Machine-learning estimates, not calculations

According to estimated HSE06, a Be_Si substitution paired with P at a Si site in α-quartz SiO2 has a E_B (neutral) of 5.9 eV. At the ML-estimated HSE06 level, Al on Si's site next to N on C's site in 4H-SiC (P63mc) shows a pair binding energy at total charge 0 of 0.96 eV. At the ML-predicted HSE06 level, the Ga_Si-O_i pair in beta-Si3N4 shows a binding energy (positive if they attract) (Ga_Si(-1) + O_i(0) → Ga_Si–O_i(-1)) of 0.06 eV. According to ML-estimated HSE06, the P_Te substitutional defect in the first coordination shell of Ca occupying one Cd site in sphalerite-type CdTe has a binding energy (positive if they attract) (Ca_Cd(0) + P_Te(-1) → Ca_Cd–P_Te(-1)) of 0.24 eV. According to estimated HSE06, La on Zr's site next to a vacancy of Zr in monoclinic ZrO2 (P21/c) has a fixed-charge binding energy for La_Zr(-1) + v_Zr(-4) → La_Zr–v_Zr(-5) of -0.16 eV. At the estimated HSE06 level, As on Ga's site next to a vacancy of Ga in zinc-blende GaAs shows a pair binding energy for a Fermi level at mid-gap of 1.47 eV. At the surrogate HSE06 level, the Zr-on-Ga substitution immediately neighbouring one Be atom in place of a host In atom in CuAu-I ordered InGaAs2 (P-4m2) (an ordered alloy) shows a binding energy of the 0 complex of 0.35 eV. At the ML-predicted HSE06 level, the nearest-neighbour pair of Ge occupying one Zn site and substitutional Lu on the Zn site in zinc-blende ZnS shows a binding energy (positive if they attract) (between neutral defects) of 0.45 eV. At the estimated HSE06 level, the C_Ge-Ge_i complex in alpha-Ge shows a E_B (neutral) of 1.18 eV. According to ML-estimated HSE06, one W atom in place of a host Ga atom in the first coordination shell of the N interstitial in hexagonal GaN has a fixed-charge binding energy for W_Ga(+1) + N_i(0) → W_Ga–N_i(+1) of 1.94 eV. At the estimated HSE06 level, Si on O's site next to interstitial Ni in tetragonal SrTiO3 shows an energy gain upon Si_O(+6) + Ni_i(+2) → Si_O–Ni_i(+8) of -0.2 eV. At the ML-estimated HSE06 level, a nearest-neighbor pair of niobium replacing a gallium atom and barium on the gallium site in zinc-blende GaSb (F-43m) shows an association energy for Ba_Ga(-1) + Nb_Ga(0) + h⁺ → Ba_Ga–Nb_Ga(0) of 0.08 eV. According to ML-predicted HSE06, the Be_Ti-K_i complex in anatase TiO2 has a complex binding energy for total charge +1 of 0.72 eV. According to ML-estimated HSE06, a Nb atom occupying a Hf site beside Li in place of one Hf atom in monoclinic HfO2 has a binding energy (positive if they attract) (Li_Hf(0) + Nb_Hf(+1) → Li_Hf–Nb_Hf(+1)) of 0.26 eV. At the ML-predicted HSE06 level, Zr on O's site next to interstitial N in ZrSiO4 (I41/amd) shows a complex binding energy, Zr_O(+1) + N_i(-1) → Zr_O–N_i(0) of 3.12 eV. According to ML-HSE06, a vacancy of Si next to interstitial Mn in silicon has a binding energy for v_Si(0) + Mn_i(+1) → v_Si–Mn_i(+1) of 2.51 eV. According to ML-estimated HSE06, B on Zr's site next to La on Zr's site in Hf0.5Zr0.5O2 in hafnia's polar orthorhombic form, with Hf and Zr in alternate (001) planes has a binding energy (positive if they attract) (Fermi level at the host's own trapped hole's level) of 1.08 eV. According to ML-estimated HSE06, Ga at a site normally held by Mo immediately neighbouring the S vacancy in bulk 2H-MoS2 has a binding energy (positive if they attract) (Fermi level at the conduction band's bottom) of -0.15 eV. At the surrogate HSE06 level, the 1NN complex of P on the Ga sublattice with substitutional Si on the Ga site in InGaZnO4 (P2/m) (an ordered alloy) shows a binding energy (positive if they attract) (P_Ga(+2) + Si_Ga(+1) → P_Ga–Si_Ga(+3)) of -0.41 eV. According to estimated HSE06, a P_Si substitution paired with selenium replacing a nitrogen atom in orthorhombic Si2N2O has a binding energy of the pair in charge state +2 of -0.89 eV. At the estimated HSE06 level, a complex of Hf in place of one Al atom and Sn substituting for Al in zinc-blende AlAs shows a binding energy (positive if they attract) (Fermi level at the conduction band's bottom) of 0.13 eV. At the ML-estimated HSE06 level, a complex of C replacing an O atom and Sb replacing a Ge atom in rutile GeO2 shows a binding energy (positive if they attract) (C_O(+4) + Sb_Ge(+1) → C_O–Sb_Ge(+5)) of -0.86 eV. At the ML-estimated HSE06 level, I on N's site next to interstitial Ni in wurtzite AlN shows a binding energy (positive if they attract) (between neutral defects) of 0.61 eV. At the ML-predicted HSE06 level, B replacing a Sn atom next to a Ga atom occupying a Sn site in litharge-type SnO shows a complex binding energy with E_F at the conduction band's bottom of -0.04 eV. At the ML-HSE06 level, N on O's site next to P on O's site in MgO (Fm-3m) shows a binding energy of the neutral pair of 1.45 eV. At the ML-HSE06 level, a complex of Al at a W site and a Na interstitial in 2H-WSe2 shows an energy gain upon Al_W(-2) + Na_i(+1) → Al_W–Na_i(-1) of 0.9 eV. At the ML-HSE06 level, the Al_Ce-Sr_Ce pair in cubic CeO2 shows a binding energy (positive if they attract) (Al_Ce(+1) + Sr_Ce(0) → Al_Ce–Sr_Ce(+1)) of 1.31 eV. According to ML-HSE06, the nearest-neighbour pair of one Cl atom in place of a host O atom and a vacancy on the Be sublattice in wurtzite BeO has a binding energy of the neutral pair of 10.21 eV. At the ML-HSE06 level, Hf on Al's site next to Sn on Al's site in α-Al2O3 (R-3c) shows a binding energy (positive if they attract) (Hf_Al(0) + Sn_Al(-1) → Hf_Al–Sn_Al(-1)) of 1.24 eV.